Estimates, from a fitted model

Table. ML-estimated fundamental gap [electron volts].
Sr1.8Ba0.2PbO4 is 1.86
NdMgAsO is 1.99
Zn1.1Ga1.8Ge0.1S0.2O3.8 is 4.37
K2CaS2O6 is 6.24
Sr(ErS2)2 is 2.98
Dy4Se3O4 is 1.81
CsDy7S11 is 2.09
Mo0.05Cr0.95Cl3 is 2.01
TlAl3S5 is 3.38
Dy2(MoO4)3 is 3.49
H3Mg2SbO6 is 4.71
C0.99N0.01 is 4.60
Al0.93In0.07As0.75Sb0.25 is 1.74
Cu3K2In3S8 is 1.74
Sc2CrGeBr2O13 is 3.04
Cr4Mn5Si4O22 is 2.40